Predictions of a model fitted to DFT for known or invented materials (not simulated directly):

InSeI (P21/c) by ML-r2SCAN+rVV10 -> θD 124 K
ZnCo4Ag7F32 (Imm2, No. 44) by ML-r2SCAN -> θD 294 K
BaTaNbO6 (P-3, No. 147) by ML-r2SCAN -> θD 327 K
FrBe2F5 (C2) by ML-r2SCAN -> θD 240 K
Mg3Pd4Ga2 (P-3m1) by ML-r2SCAN -> θD 263 K
Cr2AuN (P-62m, No. 189) by ML-r2SCAN -> θD 405 K
Ti3VN (C2/m) by ML-r2SCAN -> θD 533 K
Ti8Nb7VZn2Fe14 (Fm-3m, No. 225) by ML-r2SCAN -> θD 435 K